Q: What does ML-DFT (r2SCAN) give for amorphous Zn86Si14 oxide (remark: a learned potential made the glass)?
A: The static dielectric constant is 11.

Task: estimate the ML-r2SCAN+U result for Li4MnO3 [Ibca] (remark: without LO-TO splitting).
Answer: top optical phonon 655 cm-1

Q: What does ML-r2SCAN+rVV10 give for the (015) surface plane of Ba3Ag4Sb4 [#71]?
A: The surface energy is 0.7 J/m2.

Task: estimate the ML-DFT (r2SCAN) result for crystalline CrHf/a-HfO2, interfacial oxygen 7 nm⁻² (remark: a learned potential made the glass).
Answer: unrelaxed work of separation 3.3 J/m²

Task: estimate the ML-DD-RSH-CAM result for Mg replacing Nd in Nd2OS2 [#14] (remark: further charges may be stable; 4f levels left out).
Answer: transition level above valence band (0/-1) 0.5 eV

Q: What does ML-r2SCAN+rVV10 give for Ge3TeSe2 [#11]?
A: The mean electron mass is 0.23 m_e.

Q: What does ML-r2SCAN+rVV10 with HSE06 band edges give for the Ti (0001)–ML antimonene interface (remark: this method failed a lab check)?
A: The electron barrier is 0.8 eV.

Q: What does ML-r2SCAN+rVV10 give for Ir(111) on Mo2N(101) (anti-anatase structure) (remark: this method failed a lab check)?
A: The work of separation is 4.1 J/m².